## MgHf2Ga (space group P4/mmm)
ML-r2SCAN results
Debye temperature: 269 K